In place of calculations or measurements, all entries below give a machine-learned model's estimate of what the named method would yield. Some random noise has been added.

Note that the ML-estimated r2SCAN+rVV10 relaxed adhesion energy (work per area to split the interface, minimized over which surface keeps the impurity) for the interface between Re(0001) and ζ-Fe2N-type Mo2C(111) containing 6.1e14 H atoms per square centimetre (remark: this method has passed no lab check, and failed one on pairs that react) is 3.5 J/m2.
At the ML-estimated r2SCAN+rVV10 level, the work of separation after relaxation for a film of Re(0001) on MoSi2(001) (molybdenum disilicide structure) with 10.5 atoms of C per square nanometre at the interface (remark: this method has passed no lab check, and failed one on pairs that react) is 3.24 J/m².
We report the ML-estimated r2SCAN relaxed work of separation (impurity left on the energetically preferred surface) for TiN(001) (rock salt structure) covered first with F at an areal density of 13.4 nm^-2 and then with Nb(110) (remark: not checked against measurements) as about 0.35 J/m².
The ML-estimated r2SCAN prediction for the relaxed work of separation (cost per unit area of detaching the film, with the impurity on the more favourable face) of the Fe(110)/Co-ended CoSi(111) (FeSi structure) stack with Mn at a coverage of 1 ML between the layers (remark: not checked against measurements) is about 4.5 J/m².
Method: ML-estimated r2SCAN; property: separation energy per unit area (after relaxation, impurity kept on the side that minimizes the energy); structure: an overlayer of K(110) on FeB-type TiSi(001) with F at an areal density of 3.5 nm^-2 at the buried interface (remark: not checked against measurements); value: about 0.8 J/m2.
With ML-estimated r2SCAN, the film-substrate work of separation (including relaxation, with the impurity remaining on the surface where it is more stable) for the Al(001)-on-TiO2(110) (rutile structure) interface carrying 4.2 atoms of F per square nanometre (remark: not checked against measurements) is 1.44 J/m2.
As for the Sb(0001)/corundum-type Al2O3(0001) junction incorporating Al at 5.8 atoms per nm² (remark: not checked against measurements), the interfacial work of separation (both surfaces relaxed, impurity retained by the one that binds it more strongly) with ML-estimated r2SCAN comes out at 0.8 J/m2.
The ML-estimated r2SCAN+rVV10 result for the interfacial work of separation (both surfaces relaxed, impurity retained by the one that binds it more strongly) of V(110) bonded to rock salt-type NaF(001) with a sheet density of 1.3e15 O atoms per cm² in between (remark: this method failed a lab check: a work of adhesion's change between two substrates) is about 0.3 J/m².
Estimated work of separation after relaxation for Nb(110) in contact with Ta2C(01-11) (anti-CdI2 structure) across an interface containing O at 0.83 monolayer coverage (remark: this method has passed no lab check, and failed one on pairs that react) (ML-estimated r2SCAN+rVV10): 2.41 J/m2.
